1. Cs2MgS2 (Ibam, No. 72): ML-r2SCAN+rVV10 and HSE06 electronic permittivity 3.47
2. LiMgTiO3 (R3c, No. 161): ML-HSE06 hybrid DFT electronic permittivity 4.10
3. NaLaSe2 (R-3m): ML-r2SCAN and r2SCAN+rVV10 electronic permittivity 5.38
4. CaGa4O7 (C2/c): ML-HSE06 hybrid DFT electronic permittivity 3.01
5. CrIn7Ga24O48 (Cmm2, No. 35): ML-HSE06 hybrid DFT electronic permittivity 3.73
6. Ba4Na3Li2Te9As5 (P-3): ML-r2SCAN meta-GGA electronic permittivity 7.56
7. Mn7F18 (P-1, No. 2): ML-r2SCAN+U+rVV10 and HSE06 electronic permittivity 2.95
8. GdFe(AsO4)2 (P1): ML-HSE06 hybrid DFT electronic permittivity 3.53
9. TaBi6SbO14 (C2/c): ML-r2SCAN meta-GGA electronic permittivity by r2SCAN 5.61
10. Ge3AsN3F8 (C2/c, No. 15): ML-r2SCAN meta-GGA electronic permittivity by r2SCAN 2.33
11. CuAlCl2Se6 (R3): ML-r2SCAN and r2SCAN+rVV10 electronic permittivity 7.66
12. Y2Zr2O5Te2 (P4_2/mcm, No. 132): ML-r2SCAN meta-GGA electronic permittivity 6.21
13. Sr2AgBi3Se2S5 (Fd-3m, No. 227): ML-r2SCAN meta-GGA electronic permittivity by r2SCAN 8.7
14. C12H22N4O10 (C2, No. 5): ML-HSE06 hybrid DFT electronic permittivity 2.49
15. GeFeF4 (Cmc21): ML-HSE06 hybrid DFT electronic permittivity 2.56
16. Th2NiMoO7 (Fd-3m, No. 227): ML-HSE06 hybrid DFT electronic permittivity 5.09
17. Ba9Ca3Sb4As12O52 (P21/c): ML-HSE06 hybrid DFT electronic permittivity 2.95
18. ordered Hg0.5Zn0.5SiAs2 (I-4, No. 82): ML-r2SCAN meta-GGA electronic permittivity by r2SCAN 12.9
19. UOBr3 (uranium oxytribromide) (P4_3, No. 78): ML-HSE06 hybrid DFT electronic permittivity 4.12
20. Mg2MnSc3S8 (C2/m): ML-HSE06 hybrid DFT electronic permittivity 6.40
21. FeSbO3 (Cm, No. 8): ML-HSE06 hybrid DFT electronic permittivity 5.22
22. SrBeCd5O7 (C2/m): ML-r2SCANh electronic permittivity 4.50
23. Y7V8AsO32 (I-4, No. 82): ML-HSE06, on the structure from r2SCAN+U electronic permittivity 4.41
24. CaLa8Sc7Al3O28 (P4_2mc, No. 105): ML-HSE06 hybrid DFT electronic permittivity 4.12